At the ML model of a learned potential level, amorphous Ga₀.₃₅Sb₀.₀₇Se₀.₅₈ shows a density of 4.71 g/cm³.

At the ML model of a learned potential level, amorphous Si₀.₇₆Ta₀.₂Sc₀.₀₄O₂.₀₈ shows a density of 3.20 g/cm³.

According to an ML model of a learned potential, amorphous Al35Y29Si24Ta12 oxide has a density of 4.22 g/cm³.

According to an ML model of a learned potential, amorphous silicon yttrium tantalum oxynitride (Y/(Si+Y+Ta) = 0.21, Ta/(Si+Y+Ta) = 0.09, N/(N+O) = 0.37) has a density of 3.84 g/cm³.

At the ML model of a learned potential level, amorphous Sb₀.₁₃Te₀.₂₈S₀.₅₉ shows a density of 4.02 g/cm³.

According to an ML model of a learned potential, amorphous Sb93Ti7 oxide has a density of 4.37 g/cm³.

According to an ML model of a learned potential, amorphous Ga60Si21Hf19 oxide has a density of 4.36 g/cm³.

At the ML model of a learned potential level, amorphous Ge₀.₂₁Si₀.₂₇S₀.₅₂ shows a density of 2.26 g/cm³.

According to an ML model of a learned potential, amorphous As56Y28Sc16 oxide has a density of 4.20 g/cm³.

At the ML model of a learned potential level, amorphous Mg₀.₇₃Sr₀.₁₅Si₀.₁₂O₁.₁₂ shows a density of 3.24 g/cm³.

According to an ML model of a learned potential, amorphous Sb38Ge14Se48 has a density of 5.15 g/cm³.

At the ML model of a learned potential level, amorphous Si24Ge8Se68 shows a density of 3.21 g/cm³.

According to an ML model of a learned potential, amorphous Si₀.₀₈As₀.₃S₀.₆₂ has a density of 2.59 g/cm³.

At the ML model of a learned potential level, amorphous Ge17Si10Se73 shows a density of 3.62 g/cm³.

At the ML model of a learned potential level, amorphous Ge₀.₅₁Sb₀.₁₃S₀.₃₆ shows a density of 4.20 g/cm³.

According to an ML model of a learned potential, amorphous Ga₀.₇₃Mg₀.₂₇O₁.₃₆ has a density of 3.96 g/cm³.